Surrogate-model predictions

| crystal | theory | remark | work of separation [J m-2] |
|---|---|---|---|
| KErS2 (0001) [R-3m]/La2O3 (0001) [P-3m1] interface | surrogate r2SCAN+rVV10 | - | 0.29 |
| P63/mmc Re(10-11) on Fm-3m Ar(110) | surrogate r2SCAN+rVV10 | this method failed a lab check: work of separation | 0.1 |
| K2HgO2 (001) [I4/mmm]/AgScSe2 (10-14) [P-3m1] interface | surrogate r2SCAN+rVV10 | - | 0.27 |
| Cd(0001) on Si-ended RuSi(111) (caesium chloride structure) | surrogate r2SCAN+rVV10 | this method has passed no lab check, and failed one on pairs that react | 1.41 |
| Cd (0001)/Y2SiO5 (001) | surrogate r2SCAN+rVV10 | this method failed a lab check: a work of adhesion's change between two substrates | 0.63 |
| Pd7Se2 (10-1) [P21/c]/TiSb2 (101) [I4/mcm] interface | surrogate r2SCAN+rVV10 | - | 2.6 |
| Bi (0001)/LaGaO3 (010) | surrogate r2SCAN+rVV10 | this method failed a lab check: a work of adhesion's change between two substrates | 1 |
| Fm-3m SnTe(110) on Fd-3m Ge(110) | surrogate r2SCAN+rVV10 | - | 0.85 |
| Pm-3m TbZn(100) on Pnma ScAlO3(001) | surrogate r2SCAN+rVV10 | this method failed a lab check: work of separation | 1.95 |
| Y (0001)/LaScO3 (100) | surrogate r2SCAN+rVV10 | this method failed a lab check: a work of adhesion's change between two substrates | 1.98 |
| Bi2MgO6 (100) [P42/mnm]/HfZrO4 (001) [P21] [ferroelectric hafnia (100)] interface | surrogate r2SCAN+rVV10 | - | 1.83 |
| Fe (110)/Nb2O5 (111) | surrogate r2SCAN+rVV10 | this method failed a lab check: a work of adhesion's change between two substrates | 1.61 |